formula & symmetry & case & method & result \\
\hline
SrAgTeBr & P4/nmm, #129 & - & ML-r2SCAN & mean LO phonon frequency ω$_{LO}$ 16 meV \\
Sr5V3O12I & P63/m & at 300 K & ML-r2SCAN & heat-capacity-weighted anharmonic phonon linewidth as a percentage of frequency 6.0 \\